Estimates, from a fitted model

For each compound: ML-estimated band gap [eV]; ML-estimated Debye temperature [K]; ML-estimated total thermal conductivity [W/(m K)]; ML-estimated melting point T_m [kelvin]
CoPSe3, 1.41, 197, 5.2, 1000
PbBrCl, 3.99, 132, 0.51, 700
Cs4ZnSb2Cl12 [#12], 3.08, 155, 0.352, 780
Sc0.05La0.95N, 1.44, 362, 3.21, 2200
KAg2PSSe3, 2.31, 176, 0.374, 880
W3SeO8, 1.83, 291, 4.25, 1300
ScInO3, 4.06, 510, 13.5, 2400
Pt0.02Pd0.98SnSe4, 0.81, 193, 3.82, 960
La0.95Ce0.05Br0.8I2.2, 3.39, 147, 0.62, 1000
Sn0.93Al0.07O2, 4.00, 551, 43.1, 2000
TlBi0.96La0.04P2Se6, 1.33, 158, 0.66, 860
H3CaMnN3, 1.98, 443, 4.69, 940
CaPrBrO2 [#139], 5.01, 310, 2.45, 1900
GaS0.6Se0.4, 2.35, 229, 8.3, 1200
Cs0.91Rb0.09GaS2, 3.83, 185, 1.17, 1200
SrZr0.99Nb0.01Se3, 1.20, 240, 0.89, 1600
Ni0.3Mg0.7O [#225], 4.40, 796, 17.4, 2600
Cs2Ta0.7Nb0.3CuSe4, 2.06, 137, 0.67, 1200
I0.1Os0.9AsS [#14], 1.17, 384, 8.4, 1600
KZn2Cl5, 5.80, 187, 0.95, 600
Zn0.78Hg0.22Se, 1.52, 231, 1.82, 1400
LiLa2HSe3, 2.22, 259, 1.35, 1500
Cu13Ge3W0.8P0.2S16, 1.72, 308, 2.23, 1200
Nd0.2Eu0.8SeClO3, 2.91, 267, 2.10, 1100